* BaNi2Cu3 (P6/mmm): ML-r²SCAN elastic constant (C12) 73 GPa
* La₂MgSn₄Fe₃ (P4̄m2, No. 115): ML-r²SCAN elastic constant (C12) 44 GPa
* YF₃ (Cmmm, No. 65): ML-r²SCAN elastic constant (C12) 63 GPa
* KLa₄Al₈Rh₂Au₈ (P4̄m2, No. 115): ML-r²SCAN elastic constant (C12) 58 GPa